yttrium hafnium germanide YHf$_3$Ge$_4$ (P6$_3$/mmc) / ML-r2SCAN, from the Fermi surface / mean free-carrier plasma frequency ω$_{pl}$ 3.03 eV
monolayer antimonene on Os(0001) / ML-r2SCAN+rVV10 / unrelaxed separation energy per unit area 1.84 J/m2
SrCa$_7$Pt$_6$Ti$_2$O$_{20}$ (P1) / ML-r2SCAN+U / formation energy per atom -2.32 eV/atom
amorphous S33Se67 / ML-r2SCAN+D3 (remark: a learned potential made the glass) / energy of formation 0.08 eV/atom
V-Tc-Rh compound V$_6$TcRh (I4/mmm), (001) facet / ML-r²SCAN / work function Φ 3.87 eV
monolayer HfSe2 on Al(110) / ML-r2SCAN+rVV10 with HSE06 band edges (remark: this method failed a lab check) / n-type SBH 0.20 eV
niobium tungsten oxide NbWO$_6$ (Fm-3m) / ML-r²SCAN / bulk modulus B$_0$ 220 GPa
magnesium zirconium sulfide Mg$_3$Zr$_2$S$_5$ (P6$_3$/mmc) / ML-r2SCAN+rVV10 / estimated band gap 0.40 eV
GaSb/In$_{0.25}$Al$_{0.75}$As$_{0.1875}$Sb$_{0.8125}$ heterostructure, (001) orientation, at the in-plane lattice constant of GaAs$_{0.125}$Sb$_{0.875}$ / ML-HSE06+SOC (remark: this method failed a lab check) / conduction band offset (second layer relative to the first layer) 0.33 eV
strontium gallium arsenide Sr$_3$GaAs$_3$ (Cmce) / ML-r2SCAN+rVV10 / effective hole mass 0.76 m0
cubic YMg(100) on top of cubic CaO(100) / ML-r2SCAN+rVV10 with HSE06 band edges (remark: this method failed a lab check) / n-type SBH 0.80 eV
yttrium thorium antimonide Y$_4$Th$_2$Sb (I-42d) / ML-r²SCAN / bulk modulus B$_0$ 51.5 GPa